Within ML-HSE06 + SOC, the InxGa1−xAs (x = 0.4375)/Al0.5625Ga0.4375As0.5Sb0.5 heterojunction, strained to GaAs (001) (remark: this method failed a lab check) is found to have a valence-band edge of In0.4375Ga0.5625As above that of Al0.5625Ga0.4375As0.5Sb0.5 of -0.24 eV. Within ML-r²SCAN+rVV10, melt-quenched amorphous Sn-Ti-Si-O (cation ratio Sn:Ti:Si = 72:16:12) (remark: a learned potential made the glass) is found to have a ΔE_form of -2.10 eV/atom. Pm-3n W(110) on Fm-3m NbC(100) was studied in ML-r²SCAN+rVV10 (remark: this method failed a lab check), where its ideal work of separation equals 4.16 J/m². Within ML-r²SCAN, the interface between Ta3Tc and amorphous HfSiO4 (remark: a learned potential made the glass; this method failed a lab check) is found to have a Φm,eff of 4.15 eV. Within ML-HSE, Cd2NiO4 (I222) is found to have a high-frequency dielectric constant of 6.40. amorphous Ti50Si50 oxynitride with 43% N was studied in ML-r²SCAN+rVV10 (remark: a learned potential made the glass), where its ΔE_form equals -2.27 eV/atom. melt-quenched amorphous tungsten aluminum oxide (W0.63Al0.37O2.445) was studied in ML-r²SCAN (remark: a learned potential made the glass), where its dielectric constant κ (static) equals 7.8. PrCoB4 (I4/mmm) was studied in ML-r²SCAN, where its electrical resistivity at 300 K equals 40.3 uOhm cm. melt-quenched amorphous As-Se-Sb-Si (40 at.% Se, 8 at.% Sb and 5 at.% Si, balance As) was studied in ML-r²SCAN+D3 (remark: a learned potential made the glass), where its energy of formation per atom equals -0.03 eV/atom. Within ML-r²SCAN, orthorhombic Ca3MgO4 (Cmmm) is found to have a rigidity modulus of 82 GPa. monoclinic F6LiNb3O5 (C2/c) was studied in ML-r²SCAN, where its average electron effective mass equals 2.25 mₑ. Within ML-r²SCAN+rVV10, Ag (001) on top of YF3 (010) (remark: this method failed a lab check) is found to have an ideal work of separation of 0.38 J/m². the AlxGa1−xAs (x = 0.875)/Al0.1875Ga0.8125As0.6875Sb0.3125 heterojunction, strained to Al0.8125Ga0.1875P (110) was studied in ML-HSE06 + SOC (remark: this method failed a lab check), where its valence-band edge of Al0.875Ga0.125As above that of Al0.1875Ga0.8125As0.6875Sb0.3125 equals -0.97 eV. Within ML-r²SCAN, the ScZn/InAlP2 (001) metal-semiconductor junction is found to have an interfacial energy of -0.87 J/m². Within ML-r²SCAN+rVV10 with HSE06 band edges, P63/mmc Tl(0001) on Pm-3m CsAu(110) (remark: this method failed a lab check) is found to have an electron barrier height of 0.11 eV. Within ML-r²SCAN with HSE06's shift, melt-quenched amorphous Ti-Zr-O (cation ratio Ti:Zr = 63:37) (remark: a learned potential made the glass; this method failed a lab check) is found to have an estimated Tauc-plot optical bandgap of 4.14 eV.